Estimated by a model fitted to DFT

ML-predicted r²SCAN+rVV10 run on I4/mcm Ir3Si(110) on I4/mcm Hf2Ge(101) finished: work of separation = 5.53 J/m²
ML-predicted r²SCAN+rVV10 run on TaRu (101) with a Pd3B (001) overlayer finished: work of separation = 4.29 J/m²
ML-predicted r²SCAN+rVV10 run on Mo3B2 (110) with a dihafnium silicide (101) overlayer finished: work of separation = 5.08 J/m²
ML-predicted r²SCAN+rVV10 run on scandium nitride (100) with a copper tantalum selenide (110) overlayer finished: work of separation = 0.69 J/m²
ML-predicted r²SCAN+rVV10 run on rhodium monotelluride (10-10) with a LaRh (010) overlayer finished: work of separation = 1.72 J/m²
ML-predicted r²SCAN+rVV10 run on LaRh2 (110) with a Sc3InN (111) overlayer finished: work of separation = 3.52 J/m²
ML-predicted r²SCAN+rVV10 run on F-43m GaAs(111)B on P-3m1 BaMg2As2(0001) finished: work of separation = 1.28 J/m²
ML-predicted r²SCAN+rVV10 run on cobalt(II,III) oxide (100) with a Sr3Sn2O7 (100) overlayer finished: work of separation = 2.06 J/m²
ML-predicted r²SCAN+rVV10 run on LaCuO3 (11-20) with a potassium (100) overlayer finished: work of separation = 1.82 J/m²
ML-predicted r²SCAN+rVV10 run on scandium tantalate (110) with a β-W (110) overlayer (remark: this method failed a lab check: work of separation) finished: work of separation = 2.21 J/m²
ML-predicted r²SCAN+rVV10 run on praseodymium oxyiodide (001) with a barium stannate (100) overlayer finished: work of separation = 0.38 J/m²
ML-predicted r²SCAN+rVV10 run on Pm-3m NbRh3(111) on I4/mmm ZrAl3(001) finished: work of separation = 4.64 J/m²